monolayer PtTe2 on Au(100) by ML-r2SCAN+rVV10 => unrelaxed work of separation 1.06 J/m²
GaP0.125As0.875–Ga0.625Al0.375As heterointerface on a (001) AlAs0.6875Sb0.3125 substrate by ML-HSE06+SOC (remark: this method failed a lab check) => hole barrier from the first layer into the second 0.20 eV
amorphous Hf26As27Se47 by ML-r2SCAN+rVV10 (remark: a learned potential made the glass) => density 7.07 g/cm³
Cs2KRhH6 [Fm-3m], (110) surface by an ML model of the study of adsorption in HSE06+D4 (starting from r2SCAN+rVV10's structures) => adsorption energy of S by HSE06+D4 -0.84 eV
Na5Sc2InGa8B3C14 [P3m1, trigonal] by ML-r2SCAN+rVV10 => estimated band gap 0.00 eV
Y2MoO6 [P42/mnm, tetragonal], (110) face by an ML model of the study of adsorption in HSE06 (starting from r2SCAN's structures) => adsorption energy of H by HSE06 -0.75 eV
monolayer GeS on CuZn(110) by ML-r2SCAN+rVV10 with HSE06 band edges (remark: this method failed a lab check) => electron barrier 1.07 eV
Ni2PtGe [Fm-3m, cubic], (110) face by ML-r2SCAN meta-GGA => adsorption energy of CH3 by r2SCAN 0.52 eV
ordered Co4Si1.5Ge1.5 [C2/m, monoclinic] by ML-HSE06 hybrid DFT => estimated band gap 0.00 eV
RbScSiS4 [P212121, orthorhombic] by ML-r2SCAN+rVV10 (remark: without LO-TO splitting) => highest zone-center phonon frequency 575 cm-1
Au3Cu/β-Ga2O3(-201) interface by ML-r2SCAN meta-GGA => interface energy 1.40 J/m²
MgSe0.6875S0.3125–Mg0.6875Cd0.3125Se heterointerface on a (001) In0.875Ga0.125As substrate by ML-HSE06+SOC (remark: this method failed a lab check) => hole barrier from the first layer into the second -0.35 eV
Ba5Ge9Sb2Se3O14 [R-3m, rhombohedral], (10-11) face, from the bulk band edges by ML-r2SCAN meta-GGA => ionization energy 4.21 eV
HgPb3Se4 [I-42m], temperature: 300 by ML-r2SCAN+rVV10 => mean lattice thermal conductivity with one isotope of each element at 300 K by the Boltzmann equation in r2SCAN 0.47 W/(m K)
amorphous 64.8Al2O3·20.4La2O3·14.8SiO2 by ML-r2SCAN meta-GGA (remark: a learned potential made the glass) => formation energy -3.27 eV/atom
Ba2IrO3 [Immm] by ML-r2SCAN meta-GGA => phonon-limited resistivity at 300 K 13.6 μΩ cm
Hf5Ga3/InP(110) interface by ML-r2SCAN meta-GGA => interface energy -0.40 J/m²
a-Ge30Te14S56 by an ML model of a learned potential => density 3.06 g/cm³
Pm-3m ThTe(110) on Fd-3m ZnAl2O4(110) by ML-r2SCAN+rVV10 (remark: this method failed a lab check) => work of separation 2.13 J/m²
Li5Se4 [P21/c, monoclinic], (010) face by ML-r2SCAN meta-GGA => surface energy 0.31 J/m2
TiAu5Si [P4/mmm, tetragonal], (113) face by ML-r2SCAN meta-GGA => surface energy 1.03 J/m2
Y3Te2 [R-3m, rhombohedral], (01-15) face by ML-r2SCAN meta-GGA => work function 3.03 eV
CaTi2B6 [P6/mmm, hexagonal], (11-21) face by ML-r2SCAN meta-GGA => work function 3.59 eV
Cs2BaGeO4 [P21/m, monoclinic] by ML-r2SCAN meta-GGA => electronic permittivity by r2SCAN 3.14
Zr6BeZn3I18 [P-1] by ML-r2SCAN+D4 => shear modulus 9.3 GPa
ZnPtF6 [R-3], O on F's site by ML-r2SCAN with HSE06 band edges (remark: further charges may be stable) => transition level above valence band (+1/0) 0.71 eV
ordered Y2GeBr1.5Cl0.5 [Pc, monoclinic] by ML-r2SCAN+rVV10 => shear modulus 19.3 GPa
Cu3ScAl2O6 [P63/mcm, hexagonal], at 300 kelvin by ML-r2SCAN meta-GGA => isotopically pure lattice thermal conductivity 24.5 W/(m K)
MoCrIr2 [R-3m, rhombohedral] by ML-r2SCAN meta-GGA => plasma frequency 4.83 eV
SrS(100)/PbSe(111) interface by ML-r2SCAN+rVV10 (remark: this method failed a lab check) => work of separation 0.43 J/m²
Fe2Ge2O7 [P-1] by ML-PBEsol+U => static dielectric constant 14.9
IrRuPb4Se6O6 [P1] by ML-r2SCAN meta-GGA => formation energy -0.78 eV/atom